# Predictions of a model fitted to DFT

crystal & symmetry & theory & remark & result \\
\hline
TaGaCa2O6 & P21/c, #14 & ML-r2SCAN & - & static k value 23.9 \\
Rh3CuZn4SrBa4 & I4/mmm, #139 & ML-r2SCAN & - & ΔH_f -0.31 eV per atom \\
Pt5Ga3 in contact with ZnSe (001) & - & ML-r2SCAN with HSE06 band edges & this method failed a lab check & n-type SBH 1.13 eV \\
glassy P–Te–S (12 at.% P, 27 at.% Te and 61 at.% S) & - & ML-r2SCAN+rVV10 & a learned potential made the glass & density ρ 3.31 g/cm^3 \\